Machine-learning estimates for materials that may not exist (not first-principles results):

* HoYNi2B4 (Amm2, orthorhombic): ML-DFT (r2SCAN) states at Fermi level 0.363 per eV per atom
* NbMoGe (R3, rhombohedral): ML-DFT (r2SCAN) states at Fermi level 0.484 per eV per atom
* Pd2Mg5 (I4/m, tetragonal): ML-DFT (r2SCAN) states at Fermi level 0.321 per eV per atom
* BaV6Ga6 (Immm, orthorhombic): ML-DFT (r2SCAN) states at Fermi level 0.570 per eV per atom
* Al6In2GaAg3 (Cm, monoclinic): ML-DFT (r2SCAN) states at Fermi level 0.328 per eV per atom
* Y5AgZn4 (P4/mmm, tetragonal): ML-DFT (r2SCAN) states at Fermi level 0.85 per eV per atom
* La31P14C7N2 (P4_122, tetragonal): ML-r²SCAN+rVV10 states at Fermi level 0.524 per eV per atom
* Sr2Au3PbGe4 (P-4m2, tetragonal): ML-DFT (r2SCAN) states at Fermi level 0.318 per eV per atom
* Zr2IrTl (P-6m2): ML-DFT (r2SCAN) states at Fermi level 0.68 per eV per atom
* Nb2TaTc (P4/mmm, tetragonal): ML-DFT (r2SCAN) states at Fermi level 0.543 per eV per atom
* Ag2ZrSb (P4mm): ML-DFT (r2SCAN) states at Fermi level 0.380 per eV per atom
* La5AuAl2 (C2/m, monoclinic): ML-DFT (r2SCAN) states at Fermi level 0.94 per eV per atom